Surrogate-model predictions

Task: estimate the ML-predicted r2SCAN+rVV10 result for rhombohedral Ni3S2(10-11)/body-centered cubic Na(110).
Answer: work of interfacial separation 1.3 J/m2

Q: What does ML-predicted r2SCAN+rVV10 give for P63/mmc Os(0001) on Pm-3m HfIr3(100)?
A: The work of interfacial separation is 5.8 J/m2.

Q: What does ML-predicted r2SCAN+rVV10 give for tetragonal Ba4As2O(001)/monoclinic Y2Si2O7(110)?
A: The work of interfacial separation is 0.9 J/m2.

Q: What does ML-predicted r2SCAN+rVV10 give for P4/nmm InBi(001) on Pm-3m MgPd(110)?
A: The work of interfacial separation is 1 J/m2.

Task: estimate the ML-predicted r2SCAN+rVV10 result for hexagonal HfB2(10-11)/trigonal TiTe2(0001).
Answer: work of interfacial separation 0.9 J/m2

Q: What does ML-predicted r2SCAN+rVV10 give for tetragonal MoO2(101)/orthorhombic InGaN2(010) [wurtzite (10-10)] (remark: this method failed a lab check: work of separation)?
A: The work of interfacial separation is 1.4 J/m2.

Q: What does ML-predicted r2SCAN+rVV10 give for orthorhombic NiSi(001)/tetragonal NbAs(103)?
A: The work of interfacial separation is 2.5 J/m2.

Q: What does ML-predicted r2SCAN+rVV10 give for Fm-3m VN(100) on R-3m KLuS2(10-14) (remark: this method failed a lab check: work of separation)?
A: The work of interfacial separation is 0.7 J/m2.

Task: estimate the ML-predicted r2SCAN+rVV10 result for rhombohedral Pt2Te3(0001)/cubic ScPt(110).
Answer: work of interfacial separation 1.3 J/m2

Task: estimate the ML-predicted r2SCAN+rVV10 result for Re(0001) on a TiSi2(111) (C54 type) substrate (remark: this method has passed no lab check, and failed one on pairs that react).
Answer: work of separation (WoS) 3.9 J/m2

Task: estimate the ML-predicted r2SCAN+rVV10 result for hexagonal La(0001)/wurtzite-derived Mg2PN3(100) (remark: this method failed a lab check: work of separation).
Answer: work of interfacial separation 1.6 J/m2

Task: estimate the ML-predicted r2SCAN+rVV10 result for cubic PbF2(111)/tetragonal LaOBr(001).
Answer: work of interfacial separation 0.2 J/m2

Task: estimate the ML-predicted r2SCAN+rVV10 result for Pu2C3-type Y2C3(100)/rhombohedral SrCN2(01-12) (remark: this method failed a lab check: work of separation).
Answer: work of interfacial separation 0.9 J/m2

Q: What does ML-predicted r2SCAN+rVV10 give for Fm-3m Co2MnSi(110) on P21212 Pd7Se4(100)?
A: The work of interfacial separation is 2.8 J/m2.

Task: estimate the ML-predicted r2SCAN+rVV10 result for wolframite-type ZnWO4(010)/trigonal CaMg2N2(10-11).
Answer: work of interfacial separation 1.1 J/m2

Q: What does ML-predicted r2SCAN+rVV10 give for Ru(0001) on a ZrO2-terminated cubic perovskite-type BaZrO3(001) substrate (remark: this method failed a lab check: a work of adhesion's change between two substrates)?
A: The work of separation (WoS) is 1.4 J/m2.

Q: What does ML-predicted r2SCAN+rVV10 give for P42/mnm RuO2(100) on I4/mmm La2O2Te(103) (remark: this method failed a lab check: work of separation)?
A: The work of interfacial separation is 1.5 J/m2.

Task: estimate the ML-predicted r2SCAN+rVV10 result for P63/mmc Ti2GaN(10-11) on Pa-3 MgSe2(100) (remark: this method failed a lab check: work of separation).
Answer: work of interfacial separation 2.2 J/m2

Q: What does ML-predicted r2SCAN+rVV10 give for ferroelectric orthorhombic HfO2(100)/SiO2(110) (I-42d)?
A: The work of interfacial separation is 3 J/m2.

Q: What does ML-predicted r2SCAN+rVV10 give for P-3m1 MgCl2(0001) on Fm-3m GeTe(111)?
A: The work of interfacial separation is 0.2 J/m2.

Task: estimate the ML-predicted r2SCAN+rVV10 result for cubic YB12(110)/tetragonal Ti5Te4(100).
Answer: work of interfacial separation 1.2 J/m2

Task: estimate the ML-predicted r2SCAN+rVV10 result for orthorhombic MoP2(010)/cubic ZrB12(100).
Answer: work of interfacial separation 2.1 J/m2

Task: estimate the ML-predicted r2SCAN+rVV10 result for orthorhombic TiSi(110)/zinc-blende BN(110) (remark: this method failed a lab check: work of separation).
Answer: work of interfacial separation 1.7 J/m2

Task: estimate the ML-predicted r2SCAN+rVV10 result for W(110) on an orthorhombic perovskite-type NaTaO3(001) substrate (remark: this method failed a lab check: a work of adhesion's change between two substrates).
Answer: work of separation (WoS) 1.8 J/m2